Estimated by a model fitted to DFT

| compound | functional | remark | work of separation [J/m²] |
|---|---|---|---|
| Na2S5(110)/cubic CuI(110) interface | estimated r2SCAN+rVV10 | - | 0.38 |
| CoPt(101)/Ag3Sn(100) interface | estimated r2SCAN+rVV10 | - | 2.55 |
| Fm-3m KI(100) on I4/mmm Sr3Ti2O7(001) | estimated r2SCAN+rVV10 | - | 0.31 |
| Pnma Bi2S3(100) on Fm-3m LiBr(100) | estimated r2SCAN+rVV10 | - | 0.29 |
| Mo(110)/BeF2(10-11) interface | estimated r2SCAN+rVV10 | this method failed a lab check: work of separation | 0.8 |
| Im-3m Na(110) on P63/mmc MnSb(10-11) | estimated r2SCAN+rVV10 | - | 1.29 |
| CuCl(100)/TiO2(112) [I4_1/amd] interface | estimated r2SCAN+rVV10 | - | 0.81 |
| Au(111)/FeSe2(001) interface | estimated r2SCAN+rVV10 | this method failed a lab check: work of separation | 1.3 |
| Pm-3m HfIr3(111) on Fddd TiSi2(010) | estimated r2SCAN+rVV10 | - | 4.66 |
| PdGe(011)/trigonal La2O3(01-11) interface | estimated r2SCAN+rVV10 | this method failed a lab check: work of separation | 1.04 |
| Nb3Sn(100)/CaO(100) interface | estimated r2SCAN+rVV10 | this method failed a lab check: work of separation | 1.35 |
| LaCd(100)/CaGeN2(001) interface | estimated r2SCAN+rVV10 | this method failed a lab check: work of separation | 3.06 |
| Fm-3m Co2FeAl(110) on P4/mmm Ba2Nb5O9(001) | estimated r2SCAN+rVV10 | - | 1.73 |
| P4/mmm BaNb4O6(001) on Cmmm Ta5B6(111) | estimated r2SCAN+rVV10 | - | 1.89 |
| CrB4(001)/Li2Se(111) interface | estimated r2SCAN+rVV10 | this method failed a lab check: work of separation | 0.89 |
| Cu2GeTe3(101)/CaSO4(001) interface | estimated r2SCAN+rVV10 | this method failed a lab check: work of separation | 0.26 |